Estimates from a network trained on simulations for possibly hypothetical materials (not simulated directly)

Formula; Symmetry; System; Functional; Remark; Result
Pt₃Sn(111)/C-ended antiperovskite-structured Ti₃AlC(001); -; -; ML-r²SCAN+rVV10; this method failed a lab check; ideal work of separation (W_sep) 3.66 J/m²
AgAuF4; I4/mcm; interstitial F; ML-r²SCAN with HSE06 band edges; further charges may be stable; (1−/0) acceptor level above the valence band 1.22 eV
Au₃SbTe(112̄0) surface; R3m, rhombohedral; -; ML-RPBE; -; ΔE_ads(OH) at the RPBE level 0.65 eV
SrFe₂S₄(011) surface; Cccm, orthorhombic; -; ML-DFT (r2SCAN); -; IP 6.08 eV